Predictions of a model fitted to DFT for materials that may not exist (not simulated directly):

crystal & space group & case & method & remark & result \\
\hline
rhombohedral WO₃ & R3̄ & (101̄1)-oriented surface & ML-DFT-r2SCAN & - & IP 8.55 eV \\
tetragonal Cr₆Ti₂Hf₂La₃C₈ & I4/mmm & - & ML-r2SCAN+rVV10 & - & K_0 137 GPa \\
Al₂O₃ with a largely disordered Rh₃Sb metal gate & - & - & ML-DFT-r2SCAN & a learned potential made the glass & ideal work of separation with unrelaxed surfaces 0.89 J/m² \\
monoclinic Mn₄CaO₈ & C2/m & - & ML-r2SCAN+U & without LO-TO splitting & highest-frequency Γ mode without LO–TO splitting 623 cm⁻¹ \\
PdCoO₂/AlGaN₂ (0001) & - & - & ML-DFT-r2SCAN & - & specific interface energy γ_i -2.40 J/m² \\
orthorhombic ReY₂C₂ & Pnma & - & ML-DFT-r2SCAN & - & estimated E_gap 0.00 eV \\
triclinic Fe₇Cd₇F₃₄ & P1̄ & - & ML-r2SCAN+U & - & estimated E_gap 1.64 eV \\
tetragonal Sn₄CaS₅ & I4/mmm & (110)-oriented surface & ML-r2SCAN+rVV10 & - & IP 4.22 eV \\
CaSiO3 & C2/c & Li on Ca's site & ML-DFT-HSE06 & further charges may be stable & (0/-) charge transition level above the VBM 0.89 eV \\
monolayer SnSe on Ir(111) & - & - & ML-r2SCAN+rVV10 & - & work of separation without relaxation 1.81 J/m² \\
tetragonal SnCu₂Ga₂Cr₂Sb & I4mm & - & ML-DFT-r2SCAN & - & plasma frequency 3.74 eV \\
SrHf₀.₅Ti₀.₅O₃/LaScO₃ interface, (001) orientation, at the in-plane lattice constant of LaAlO₃ & - & - & an ML model of a dielectric-dependent hybrid + spin-orbit coupling & this method failed a lab check & valence band step from LaScO₃ to SrHf₀.₅Ti₀.₅O₃ -0.28 eV \\
tetragonal Ga₂GeS & I4̄2d & (211)-oriented surface & ML-r2SCAN+rVV10 & - & surface energy σ 0.88 J/m² \\
film of trigonal Pr₂O₃ (011̄1) on tetragonal SnO₂ (100) & - & - & ML-r2SCAN+rVV10 with HSE06 band edges & 4f levels left out & valence band step from SnO₂ to Pr₂O₃ 1.29 eV \\
triclinic ScRb₃Sb₂O₆ & P1 & - & ML-DFT-r2SCAN & - & m_h* 2.56 m_e \\
amorphous 42.9MgO–33.7HfO₂–21.4SnO₂–2In₂O₃ (mol%) & - & - & ML-r2SCAN+rVV10 & a learned potential made the glass & density 6.62 g/cm^3 \\
rhombohedral Mg₃SnC₄O₁₂ & R32 & (011̄2)-oriented surface, from the bulk band edges & ML-r2SCAN+U & - & IP 6.77 eV \\
tetragonal Bi₂MoTi₄ & I4/mcm & - & ML-DFT-r2SCAN & - & estimated E_gap 0.00 eV \\
amorphous B0.5Er0.5O1.29N0.14 on 4H-SiC & - & - & ML-r2SCAN with hybrid band edges & a learned potential made the glass; this method failed a lab check; 4f levels left out & electron tunneling barrier 1.29 eV \\
tetragonal Ti₁₁BiN₁₁ & I4/mmm & neutral N vacancy defect, N-rich & ML-DFT-r2SCAN & - & energy of formation 1.70 eV \\
orthorhombic Y₉Li₂AsO₁₅ & Cmmm & - & ML-DFT-HSE06 & - & estimated E_gap 2.19 eV \\
monoclinic InSn₃Ca & Cm & - & ML-DFT-r2SCAN & - & shear modulus 13.3 GPa \\
tetragonal Sr₆N₂Te₃ & I4/mmm & - & ML-DFT-r2SCAN & - & m_h* 1.20 m_e \\
Sr5Nb4O15 & P-3m1 & Co on Nb's site & ML-r2SCAN with HSE06 band edges & further charges may be stable & (0/-) charge transition level above the VBM 1.35 eV \\